Machine-learning estimates for real and hypothetical materials (not first-principles results)

ML-DFT-r2SCAN predicts that Hf-Ti-La-O glass (cation ratio Hf:Ti:La = 56:25:19) (remark: a learned potential made the glass) has a static k value of 22.